Estimated by a model fitted to DFT

{"compound": "beta-trisilicon tetranitride", "space_group": "P6₃/m", "system": "(Ag_Si + Oᵢ) complex", "method": "estimated HSE06", "binding energy (positive if they attract) (Ag_Si(-2) + O_i(-1) → Ag_Si–O_i(-3)) [eV]": 0.34}
{"compound": "o-hafnium dioxide", "space_group": "Pca2₁", "system": "(In_Hf + In_Hf) complex", "method": "ML-HSE06", "binding energy (positive if they attract) (between neutral defects) [eV]": 0.82}